Approximate values from a learned model for possibly hypothetical materials (not simulated directly).

When Ir and Zr on each other's sites in CaZr2IrO8 in Cmmm (charge: 0) is calculated with ML-DFT (r2SCAN), the energy to exchange two nearby atoms is 1.0 eV. We ran ML-DFT (r2SCAN) on the Ca–Si antisite pair in monoclinic CaO8Si3 in C2/c, #15 (charge: 0) and found that its energy to exchange two nearby atoms is 4.6 eV.